# Estimates from a network trained on simulations for possibly hypothetical materials

[ML-HSE06 with spin–orbit coupling] InGaP (In fraction 0.4375)/GaAsSb (Sb fraction 0.9375), strained to InP (001) (remark: this method failed a lab check): conduction band offset (GaAs0.0625Sb0.9375 relative to In0.4375Ga0.5625P) = 0.35 eV
[ML-HSE06 with spin–orbit coupling] GaAsP (P fraction 0.3125)/HgZnS (Hg fraction 0.3125), strained to GaAs (001) (remark: this method failed a lab check): conduction band offset (Hg0.3125Zn0.6875S relative to GaAs0.6875P0.3125) = -0.58 eV
[ML-HSE06 with spin–orbit coupling] In0.4375Ga0.5625As0.25P0.75/ZnCdS (Zn fraction 0.125), strained to In0.9375Ga0.0625P (001) (remark: this method failed a lab check): conduction band offset (Zn0.125Cd0.875S relative to In0.4375Ga0.5625As0.25P0.75) = -0.27 eV
[ML-HSE06 with spin–orbit coupling] HgO/AlGaN (Al fraction 0.5), strained to Al0.5Ga0.5N (10−10) (remark: this method failed a lab check): conduction band offset (Al0.5Ga0.5N relative to HgO) = 1.58 eV